formula; space group; functional; valence-band spin splitting [meV]
orthorhombic TlBr₂F; Pnna, orthorhombic; ML-r2SCAN with spin–orbit coupling; 0.00
orthorhombic Sn₄GaYSb₂Te₇; Cmc2₁, orthorhombic; ML-r2SCAN with spin–orbit coupling; 68.49